Estimates for ideal, clean interfaces

{"formula": "film of tantalum dioxide (100) on nickel monoaluminide (110)", "xc": "estimated r2SCAN+rVV10", "work per unit area to separate the interface into two free surfaces [J/m2]": 1.22}
{"formula": "CuZn(110) on Al2SiO5(001)", "xc": "estimated r2SCAN+rVV10", "remark": "this method failed a lab check: a work of adhesion's change between two substrates", "reversible work per unit area to separate the interface into two free surfaces [J/m2]": 0.76}
{"formula": "film of YAg(100) on Ta5N6(10-10)", "xc": "estimated r2SCAN+rVV10", "work per unit area to separate the interface into two free surfaces [J/m2]": 4.7}
{"formula": "Pm-3m HfIr3(100) on Pm-3m TbMg(110)", "xc": "estimated r2SCAN+rVV10", "work per unit area to separate the interface into two free surfaces [J/m2]": 4.26}
{"formula": "film of TiRe(100) on bismuth diselenide (10-1)", "xc": "estimated r2SCAN+rVV10", "remark": "this method failed a lab check: work of separation", "work per unit area to separate the interface into two free surfaces [J/m2]": 3.37}
{"formula": "film of titanium aluminide (101) on DyNiSb(110)", "xc": "estimated r2SCAN+rVV10", "remark": "this method failed a lab check: work of separation", "work per unit area to separate the interface into two free surfaces [J/m2]": 2.5}
{"formula": "ruthenium aluminide (110) on barium tungstate (001)", "xc": "estimated r2SCAN+rVV10", "remark": "this method failed a lab check: a work of adhesion's change between two substrates", "reversible work per unit area to separate the interface into two free surfaces [J/m2]": 0.62}
{"formula": "film of tungsten mononitride (10-12) on sodium azide (01-12)", "xc": "estimated r2SCAN+rVV10", "remark": "this method failed a lab check: work of separation", "work per unit area to separate the interface into two free surfaces [J/m2]": 2.28}
{"formula": "P-3m1 CaMg2N2(10-11) on P-3m1 La2O2S(0001)", "xc": "estimated r2SCAN+rVV10", "work per unit area to separate the interface into two free surfaces [J/m2]": 0.98}
{"formula": "film of diyttrium carbide (0001) on triiron aluminide (111)", "xc": "estimated r2SCAN+rVV10", "work per unit area to separate the interface into two free surfaces [J/m2]": 2.65}
{"formula": "film of LaMg2(111) on YGa2(10-11)", "xc": "estimated r2SCAN+rVV10", "work per unit area to separate the interface into two free surfaces [J/m2]": 1.96}
{"formula": "film of Hf3Al3C5(0001) on YbHg(111)", "xc": "estimated r2SCAN+rVV10", "work per unit area to separate the interface into two free surfaces [J/m2]": 2.26}
{"formula": "film of Co2AlSi2(11-20) on LuIr2(110)", "xc": "estimated r2SCAN+rVV10", "work per unit area to separate the interface into two free surfaces [J/m2]": 4.11}
{"formula": "film of rhombohedral copper aluminum oxide (01-12) on ilmenite-type calcium stannate (01-12)", "xc": "estimated r2SCAN+rVV10", "work per unit area to separate the interface into two free surfaces [J/m2]": 1.28}
{"formula": "film of Zr5Si3(10-10) on antimony trisulfide (100)", "xc": "estimated r2SCAN+rVV10", "remark": "this method failed a lab check: work of separation", "work per unit area to separate the interface into two free surfaces [J/m2]": 2.89}
{"formula": "film of Co2MnGa(110) on aluminum arsenide (110)", "xc": "estimated r2SCAN+rVV10", "remark": "this method failed a lab check: work of separation", "work per unit area to separate the interface into two free surfaces [J/m2]": 2.31}